# Approximate values from a learned model (not simulated directly)

With ML-DFT-r2SCAN, we obtain for ZrPd₂Pt₈ [P1, no. 1] an interband ε2 at 3 eV of 14.7.
With ML-DFT-r2SCAN, we obtain for Hf₂Ta₃TiN₆ [C2/m, no. 12] an interband ε2 at 0.5 eV of 107.
With ML-DFT-r2SCAN, we obtain for Sc₂PdGe₂ [P4/mbm, no. 127] a cohesion energy calculated with SO coupling of 4.84 eV atom⁻¹.
With ML-DFT-r2SCAN, we obtain for TiCu6Zn5 [Cmmm] an interband ε2 at 1 eV of 44.6.
With ML-r²SCAN+rVV10 with HSE06 band edges, we obtain for P63/mmc SrIn2P2(0001) on P-3m1 La2O2S(01-11) an electron barrier from La₂O₂S into SrIn₂P₂ of -0.64 eV.
Calculations on PdGaAu [C2, no. 5] with ML-DFT-r2SCAN yield an E of 99 GPa.
With ML-r²SCAN+rVV10 shifted to the HSE06 gap, we obtain for C9F10WO9Sm [P-1] (remark: 4f levels left out) a predicted absorption onset energy minus bandgap of 0.108 eV.
Calculations on Cu2BeSiSe3S [Cm] with ML-DFT-r2SCAN yield a predicted dE_g/d ln V of -2.86 eV.